- GdSmO2(O2) in Cm, (111) surface: ML-RPBE RPBE-calculated hydrogen adsorption energy ΔE_H* 0.07 eV
- GeS$_{4}$ in P312, #149: ML-r2SCAN+rVV10 modulus of elasticity in shear 7.8 GPa
- GeIn2SnP4 in I-4, temperature: 300: ML-r2SCAN+rVV10 isotropic average of the lattice thermal conductivity tensor at room temperature without isotopic disorder (phonon Boltzmann equation, r2SCAN meta-GGA) 22.4 W/(m·K)
- amorphous Nb0.7Nd0.3O2.2 on GaN: ML-r2SCAN with hybrid band edges (remark: a learned potential made the glass; this method failed a lab check; 4f levels left out) ΔE$_{c}$ (insulator relative to the semiconductor) 1.11 eV
- Zr2CoRuBi2 in Ibam: ML-r2SCAN modulus of elasticity in shear 45.2 GPa
- glassy 51.3Nb$_{2}$O$_{5}$–15.9Ga$_{2}$O$_{3}$–23TiO$_{2}$–9.7Ta$_{2}$O$_{5}$ (mol%): ML-r2SCAN (remark: a learned potential made the glass) dielectric constant κ (static) 20.2
- amorphous SiO2/HfO2 with an oxide layer of 50% Sn and 50% Sr: ML-r2SCAN (remark: a learned potential made the glass; this method failed a lab check; the HfO2 is largely crystalline) change in threshold voltage -0.634 V
- glassy 50.3SiO$_{2}$–35.4SrO–14.3Y$_{2}$O$_{3}$ (mol%): ML-r2SCAN (remark: a learned potential made the glass) dielectric constant κ (static) 10.5
- YPb$_{2}$ on top of InAs (001): ML-r2SCAN with HSE06 band edges (remark: this method failed a lab check) electron injection barrier -0.72 eV
- HNi$_{2}$Pt$_{2}$ in Fd$\bar{3}$m, #227: ML-r2SCAN unscreened plasma frequency 5.53 eV
- CdTe/Cd$_{x}$Hg$_{1-x}$Te (x = 0.375) heterojunction on a (001) CdTe substrate: ML-HSE06 + spin-orbit coupling (remark: this method failed a lab check) VBM of the first layer relative to the second layer -0.32 eV
- HoSiTi in P4/nmm, #129: ML-r2SCAN modulus of elasticity in shear 59 GPa
- ZrSiS/ML ZrS$_{3}$: ML-r2SCAN+rVV10 with HSE06 band edges (remark: this method failed a lab check) electron injection barrier 0.24 eV
- H$_{5}$K$_{5}$Ni$_{10}$Po$_{4}$Te$_{6}$ in P4/mmm, #123: ML-r2SCAN+rVV10 incompressibility 37.0 GPa
- Ca$_{2}$HfS$_{4}$ in Pbam, #55: ML-HSE06 E$_{form}$ -2.07 eV atom⁻¹
- CaF$_{4}$Li$_{2}$ in Fd$\bar{3}$m, #227: ML-r2SCAN E$_{form}$ -3.52 eV atom⁻¹
- C$_{2}$TiW in R$\bar{3}$m, #166, (10$\bar{1}$4)-oriented surface: an ML model of the study of adsorption in HSE06+D4 (starting from r2SCAN's structures) HCOO adsorption energy (HSE06+D4) -1.74 eV
- glassy 68.4SiO$_{2}$–31.6P$_{2}$O$_{5}$ (mol%): ML-r2SCAN with HSE06's shift (remark: a learned potential made the glass; this method failed a lab check) predicted Tauc gap energy E$_{T}$ 7.65 eV
- CdGd$_{2}$Li$_{2}$O$_{5}$ in C222, #21: ML-HSE06 E$_{form}$ -2.53 eV atom⁻¹
- Ag$_{5}$Au$_{6}$Sb in P2/m, #10: ML-r2SCAN predicted electronic band gap 0.00 eV
- Ag$_{2}$As$_{2}$BeCs$_{2}$ in C2/m, #12, As$_{Cs}$, at the allowed chemical potentials that minimize its formation energy: ML-r2SCAN with HSE06 band edges (remark: further charges may be stable) energy of defect formation with the Fermi level at the gap centre 2.04 eV
- amorphous Ta80Lu10Ti6Pb4 oxide: ML-r2SCAN with HSE06's shift (remark: a learned potential made the glass; this method failed a lab check) predicted Tauc gap energy E$_{T}$ 4.54 eV
- Sb$_{3}$Zr deposited on HfO$_{2}$: ML-r2SCAN (remark: a learned potential made the glass) unrelaxed W$_{sep}$ 0.84 J/m²
- BaGa$_{2}$O$_{6}$Sn in R$\bar{3}$c, #167: ML-r2SCAN average linear thermal expansion coefficient at room temperature 5.9 ppm/°C